Crystal, Space group, System, Method, Remark, Result
"non-crystalline In–Sn–Se (15 at.% In, 11 at.% Sn and 74 at.% Se)", -, -, ML-r2SCAN+rVV10, a learned potential made the glass, E_form -0.26 eV atom⁻¹
(115) TaNi15Cu4 surface, P4/mmm, -, ML-RPBE, -, *CH3 adsorption energy ΔE from RPBE 0.47 eV
(100) Ag2SiSe3 surface, Imm2, -, ML-DFT-r2SCAN, -, ionization potential (IP) 5.50 eV
hexagonal YCu5(0001)/tetragonal LaCuOSe(101), -, -, ML-r2SCAN+rVV10, this method failed a lab check, work of separation 1.55 J/m²
Cu6TaNbSe8, F-43m, "tungsten dopant on a niobium site, in the growth that favours it most", ML-r2SCAN with HSE06 band edges, further charges may be stable, E_form (EF at midgap) 0.25 eV
cubic CrN(100)/hexagonal WS2(0001), -, -, ML-r2SCAN+rVV10, this method failed a lab check, work of separation 0.67 J/m²
SrHo5Sn2BO14, P-1, -, ML-DFT-HSE06, 4f levels left out, predicted energy band gap 5.09 eV
Im-3m V(110) on Fd-3m C(111), -, -, ML-r2SCAN+rVV10 with HSE06 band edges, this method failed a lab check, electron Schottky barrier 4.20 eV
(010) Y2In5Ge surface, Pmmm, -, ML-DFT-r2SCAN, -, surface formation energy 0.77 J/m²
Ho2Cu2Sn, Cmmm, -, ML-DFT-r2SCAN, -, plasma frequency 4.45 eV
CdMg2Te3, Imm2, temperature: 300, ML-DFT-r2SCAN, -, r2SCAN-BTE orientationally averaged lattice thermal conductivity at 300 K in the isotopically pure limit 6.1 W/m-K
non-crystalline SiMgOx (Si:Mg = 79:21), -, -, ML-r2SCAN with HSE06's shift, a learned potential made the glass; this method failed a lab check, predicted Tauc bandgap Eg 6.61 eV
c-BN(110) with a NiB overlayer, -, -, ML-DFT-r2SCAN, -, interfacial energy σ 3.70 J/m²
(10-11) Pt2AlIn2 surface, P-3m1, -, ML-DFT-r2SCAN, -, WF 4.32 eV
tetragonal Ni3P(101)/hexagonal Zn(0001), -, -, ML-r2SCAN+rVV10, this method failed a lab check, work of separation 2.53 J/m²
As2MoN4, P63/mmc, -, ML-DFT-r2SCAN, -, predicted energy band gap 0.40 eV
"interface of AlAs with In0.4375Al0.5625As0.4375P0.5625, strained to In0.125Al0.875As (110)", -, -, ML-HSE06 with spin–orbit coupling, this method failed a lab check, valence band step from In0.4375Al0.5625As0.4375P0.5625 to AlAs 0.00 eV
Y2Ge3N4, P21/c, "neutral vacant germanium site, Ge-rich", ML-DFT-r2SCAN, -, defect formation energy 1.23 eV
Au(111) on Bi2O3(010) (bismite structure), -, -, ML-r2SCAN+rVV10 with HSE06 band edges, -, electron Schottky barrier 1.80 eV
"interface of β-(In0.25Ga0.75)2O3 with β-Al0.25In0.25Ga1.5O3, strained to β-Ga2O3 (010)", -, -, an ML model of a dielectric-dependent hybrid with spin–orbit coupling, this method failed a lab check, conduction band step from β-In0.5Ga1.5O3 to β-Al0.25In0.25Ga1.5O3 0.49 eV
Y16BIr7Pd7Pt8, Immm, -, ML-DFT-r2SCAN, -, shear modulus G 47.7 GPa
Zn3Mo2O9, P21/m, iron dopant on a zinc site, ML-r2SCAN with HSE06 band edges, further charges may be stable, ε(+/0) − Ev 2.73 eV
Ir(100)/1L ZrNCl contact, -, -, ML-r2SCAN+rVV10 with HSE06 band edges, this method failed a lab check, electron Schottky barrier 0.47 eV
Ac6Zr3P5S5, R3m, -, ML-DFT-r2SCAN, -, bulk modulus K 82 GPa